Machine-learning estimates for real and hypothetical materials (not simulated directly):

HfCaPt [I4mm] by ML-r²SCAN -> interband ε2 (1 eV) 20.9
Ti<sub>6</sub>PdRh<sub>5</sub> [Immm] by ML-r²SCAN -> interband ε2 (1.5 eV) 24.0
AgCuCdSnSe<sub>4</sub> [I-4], In incorporated on the Sn sublattice (In<sub>Sn</sub>), in the growth that favours it most by ML-r2SCAN+rVV10 with HSE06 band edges (remark: further charges may be stable) -> formation energy with Fermi level at valence band top (charge -1) 0.77 eV
Zr<sub>3</sub>FeO [Cmcm] by ML-r²SCAN -> absorption of a small sphere in water (400 to 700 nm) 14.5 μm²/μm³
CaAgBiSe<sub>3</sub> [P2<sub>1</sub>/m] by ML-r2SCAN with spin–orbit coupling -> r2SCAN gap with the coupling 0.61 eV
YPdZnNb<sub>2</sub> [P4/nmm], (100) surface plane by ML-r²SCAN -> tensile surface stress averaged over directions 1.66 N/m
Sc<sub>8</sub>Au<sub>2</sub>O<sub>3</sub>N<sub>3</sub> [P-3m1] by ML-r²SCAN -> absorption of a small sphere in water (400 to 700 nm) 31.9 μm²/μm³
Sr<sub>3</sub>CrTaO<sub>7</sub> [I4mm] by ML-r2SCAN+U and HSE06 -> size of hydrostatic d 2.77 pC/N